CdAl4As4Se in R3m, No. 160, antisite Al on the Cd sublattice by ML-r2SCAN with HSE06 band edges (remark: further charges may be stable) → Ec − ε(+1/0) 0.0 eV
NbMoPd6 in Pmm2, No. 25 by ML-DFT (r2SCAN) → density of states at the Fermi level 0.58 per eV per atom